Estimates, from a fitted model

For each compound: ML-estimated formation energy [eV/atom]; ML-estimated atomic volume [Å³]
Am5HO8, -3.26 13.53
UCuO4, -2.48 12.98
ThPt3, -1.05 18.37
ThAl2S5 (C2/c, monoclinic), -1.71 21.4
Pb4NpO5, -1.79 18.91
K6Na2U5O19, -2.91 16.10
UAg, 0.10 22.0
PuPt (Pnma, orthorhombic), -1.01 22.1
PaAgI6, -0.89 39.7
USn2O6, -2.59 12.99
U2GeH4O10, -2.24 12.77
PuBr3, -2.03 29.3
Pu5Ge3, -0.70 23.8
ThS3, -1.76 23.3